Estimated by a model fitted to DFT

With surrogate HSE06, we obtain for a complex of substitutional O on the As site and an extra Na atom between lattice sites at nearest-neighbour separation in zinc-blende GaAs a binding energy, neutral complex from neutral partners of 1.31 eV.